intermetallic VRh3Zn2 [No. 65]; ML-r²SCAN; ΔHf: -0.52 eV per atom
scandium palladium antimonide Sc3Pd12Sb [No. 123]; ML-r²SCAN; estimated band gap: 0.00 eV
V5RuSi2 [P-4m2]; ML-r²SCAN; estimated band gap: 0.00 eV
I4/mmm La2BiO2(101) on F-43m AlP(110); ML-r²SCAN+rVV10 with HSE06 band edges (remark: this method failed a lab check); n-type Schottky barrier height: 0.58 eV
LiScMo2O8 [Pc]; ML-r²SCAN; ΔHf: -2.53 eV per atom
Al0.0625Ga0.9375As0.8125P0.1875/GaP on GaAs(001); ML-HSE06+SOC (remark: this method failed a lab check); valence band discontinuity ΔEv (positive if higher in Al0.0625Ga0.9375As0.8125P0.1875): 0.19 eV
amorphous 78.1HfO2–10.4SiO2–4.2Ta2O5–7.3ZrO2 (mol%); ML-r²SCAN (remark: a learned potential made the glass); ε(0): 17.5
calcium aluminum telluride CaAl2Te4 [No. 125], Tm incorporated on the Ca sublattice; ML-HSE (remark: further charges may be stable; 4f levels left out); (0/+1) defect level above the top of the valence band: 1.97 eV
Gd8RhAl7O24 [P-1], (021) surface; ML-r²SCAN; ionization potential: 5.47 eV
amorphous 55La2O3–45Y2O3 (mol%); ML-r²SCAN+rVV10 (remark: a learned potential made the glass); elastic modulus (E): 87 GPa
TiGaLaRaTe6 [No. 146]; ML-r²SCANh (remark: without LO-TO splitting); highest-frequency Γ mode without LO–TO splitting: 235 1/cm
Ba8Ti4O15(O2) [P1]; ML-r²SCAN; bulk modulus B0: 76 GPa
MnS2C2N2 [No. 2]; ML-r²SCAN and r²SCAN+rVV10; ε(0): 6.6
mercury zinc telluride HgZnTe2 [No. 156], (11-20)-oriented surface, from the bulk band edges; ML-HSE; ionization potential: 5.27 eV
SrRhGa2Al4 [P4/mmm]; ML-r²SCAN; resistivity ρ at 300 K: 13.7 uOhm cm
InSb3P6O24 [No. 7]; ML-r²SCAN; estimated band gap: 3.74 eV
Ag (111)/YTaO4 (010) (M′-fergusonite structure); ML-r²SCAN+rVV10 (remark: this method failed a lab check); ideal work of separation (W_sep): 0.52 J m-2
hafnium titanium tin antimonide Hf10Ti10Sn7Sb7 [No. 162]; ML-r²SCAN; unscreened plasma frequency: 2.09 eV
CuGe2Bi3 [Imm2]; ML-r²SCAN; ΔHf: 0.20 eV per atom
interface of β-AlGaO3 with β-Al0.75In0.25GaO3, pseudomorphic on β-Al2O3(−201); an ML model of a dielectric-dependent hybrid+SOC (remark: this method failed a lab check); valence band discontinuity ΔEv (positive if higher in β-AlGaO3): -0.34 eV
AlTl on amorphous HfSiO4; ML-r²SCAN (remark: a learned potential made the glass; this method failed a lab check); effective work function (EWF): 3.94 eV
Sb4As9P3S27O9 [No. 9], at T = 300 K; ML-r²SCAN; lattice thermal conductivity κl in the absence of isotopic disorder: 0.51 W m-1 K-1
PbAg2GeSe4 [No. 40]; ML-HSE; high-frequency dielectric constant: 8.7
cobalt palladium tantalum selenide Co2PdTa4Se12 [No. 12]; ML-r²SCAN+rVV10; modulus of elasticity in shear: 21.5 GPa
intermetallic GdHf2Mo6 [No. 191], (21-31)-oriented surface; ML-r²SCAN; γ_surf: 2.49 J m-2
Ag(111) on TaC(110) (rock salt structure); ML-r²SCAN+rVV10 (remark: this method failed a lab check); ideal work of separation (W_sep): 2.63 J m-2
manganese zinc germanide MnZnGe [No. 139]; ML-r²SCAN; Drude plasma frequency calculated with r2SCAN: 4.19 eV
PtPd3CuNb13Sr2 [No. 38], (160)-oriented surface; ML-r²SCAN+rVV10; electron work function: 3.63 eV
amorphous Fe61Cu25W14; ML-r²SCAN (remark: a learned potential made the glass; the modulus is about 15% above a fully relaxed glass's); elastic modulus (E): 141 GPa
β-Co (111) with a B2 TmTl (111) overlayer, fit 2; ML-r²SCAN+rVV10 (remark: this method failed a lab check); separation work: 2.87 J m-2
Sr5Ni2Hf7(GdO3)14 [R-3]; ML-PBE0; ΔHf: -3.40 eV per atom
Sn4O9P2 [No. 189]; ML-HSE; estimated band gap: 3.63 eV